Properties predicted by machine learning for materials that may not exist (not simulated directly):

Compound	Symmetry	System	Method	Remark	Result
hexagonal CaFe₃Ge₂(0001) slab	#194	-	ML-r2SCAN meta-GGA	-	electron work function 2.41 eV
AlHfON glass (34.6 at.% Al, 9.2 at.% Hf, 28.1 at.% O and 28.1 at.% N)	-	-	ML-r2SCAN with HSE06's shift	a learned potential made the glass; this method failed a lab check	estimated Tauc bandgap Eg 4.03 eV
In₀.₂₅Ga₀.₇₅As₀.₄₃₇₅P₀.₅₆₂₅/In₀.₃₁₂₅Al₀.₆₈₇₅As₀.₈₇₅Sb₀.₁₂₅ heterojunction, strained to GaP (110)	-	-	ML-HSE06 with spin–orbit coupling	this method failed a lab check	valence-band offset (In₀.₂₅Ga₀.₇₅As₀.₄₃₇₅P₀.₅₆₂₅ minus In₀.₃₁₂₅Al₀.₆₈₇₅As₀.₈₇₅Sb₀.₁₂₅) -0.30 eV
RaAl2O4	P21/m	-	ML-r2SCAN meta-GGA	-	average lattice thermal conductivity κL at room temperature without isotope scattering (Boltzmann transport equation, r2SCAN) 9.0 W/(m K)
triclinic Th₂FeGe₃Te₈	#2	-	ML-r2SCAN meta-GGA	-	electron effective mass m* 2.15 m_e
LaCa2	P63/mmc	-	ML-optB86b-vdW	-	estimated band gap 0.00 eV
cadmium(0001)/fluorite-type thorium dioxide (111)	-	-	ML-r2SCAN+rVV10	this method failed a lab check	work of separation 0.57 J/m2
monolayer WSSe (Se side down) on Rh(111)	-	-	ML-r2SCAN+rVV10 with HSE06 band edges	this method failed a lab check	Schottky barrier to the conduction band 1.14 eV
lead(111)/scheelite-type calcium molybdate (112)	-	-	ML-r2SCAN+rVV10	this method failed a lab check	work of separation 0.36 J/m2
orthorhombic AgAlP₂S₆	#43	fluorine substitutional on sulfur, under the most favorable growth conditions for the defect	ML-r2SCAN with HSE06 band edges	further charges may be stable	defect formation energy with EF halfway between the VBM and CBM 1.41 eV
silicon tantalum oxide glass (Si₀.₈₅Ta₀.₁₅O₂.₀₇₅)	-	-	an ML model of a learned potential	-	ρ 2.93 g cm⁻³
amorphous SiO₂/HfO₂ with a mixed-oxide dipole layer (50% Sm, 50% U)	-	-	ML-r2SCAN meta-GGA	a learned potential made the glass; this method failed a lab check; the HfO2 is largely crystalline	threshold voltage shift -0.241 V
Sr4CdRu3O12	Im-3m	-	ML-HSE06 hybrid DFT	-	estimated band gap 1.02 eV
trigonal Sr₃YMg₈(IO₄)₈	#143	-	ML-PBE0	-	estimated band gap 1.60 eV
KNaZn2Cr8S16	Pc	-	ML-r2SCAN meta-GGA	-	intraband plasma frequency 0.66 eV
single-layer molybdenum diselenide/cadmium(0001) interface	-	-	ML-r2SCAN+rVV10 with HSE06 band edges	this method failed a lab check	Schottky barrier to the conduction band 0.38 eV